Output of a DFT surrogate

At the ML-HSE06 level, the (111) surface of Rb2NiPd2S4 (Fmmm) (from the bulk band edges) shows an IP of 4.82 eV. According to ML-r²SCAN+rVV10, the (001) surface of AgIn2AsSe2 (I-4m2) (from the bulk band edges) has an IP of 5.17 eV. According to ML-r²SCAN, the (0001) surface of CdIn<sub>4</sub>P<sub>4</sub>S (R3m, No. 160) (from the bulk band edges) has an IP of 4.99 eV. According to ML-HSE06, the (121) surface of Al<sub>5</sub>SbAs<sub>4</sub> (I-4, No. 82) (from the bulk band edges) has an IP of 5.68 eV. According to ML-HSE06, the (121) surface of CeZr<sub>7</sub>Ag<sub>2</sub>Se<sub>2</sub>O<sub>24</sub> (Pmc2<sub>1</sub>, No. 26) (from the bulk band edges) has an IP of 7.56 eV. At the ML-HSE06 level, the (010) surface of Cs<sub>2</sub>Ag(SCN)<sub>3</sub> (P2<sub>1</sub>/c, No. 14) (from the bulk band edges) shows an IP of 5.92 eV. At the ML-HSE06 level, the (100) surface of LiMg<sub>13</sub>CrFe<sub>3</sub>P<sub>2</sub>O<sub>23</sub> (P-1, No. 2) (from the bulk band edges) shows an IP of 4.31 eV. According to ML-r²SCAN, the (120) surface of Pb2ScRuO6 (Pmc21) (from the bulk band edges) has an IP of 4.95 eV. According to ML-HSE06, the (22-1) surface of Li<sub>2</sub>ZnSnSe<sub>4</sub> (C2/c, No. 15) (from the bulk band edges) has an IP of 6.34 eV. At the ML-r²SCAN+rVV10 level, the (010) surface of Ca<sub>2</sub>YInTe<sub>5</sub> (Cmc2<sub>1</sub>, No. 36) (from the bulk band edges) shows an IP of 5.67 eV. According to ML-r²SCAN+rVV10, the (101) surface of In<sub>3</sub>GaP<sub>4</sub> (I-42m, No. 121) (from the bulk band edges) has an IP of 5.16 eV. At the ML-HSE06 level, the (001) surface of Pt<sub>3</sub>SeS<sub>2</sub> (C2/c, No. 15) (from the bulk band edges) shows an IP of 6.18 eV. According to ML-r²SCAN, the (112) surface of K<sub>3</sub>InP<sub>2</sub> (Ibam, No. 72) (from the bulk band edges) has an IP of 2.47 eV. At the ML-r²SCAN level, the (100) surface of sodium sulfate (Na<sub>2</sub>SO<sub>4</sub>) (Fd-3m, No. 227) (from the bulk band edges) shows an IP of 6.68 eV. According to ML-r²SCAN, the (11-20) surface of CsNaHgF6 (P312) (from the bulk band edges) has an IP of 8.16 eV. At the ML-r²SCAN level, the (100) surface of BaSO4 (Cmcm) (from the bulk band edges) shows an IP of 7.16 eV.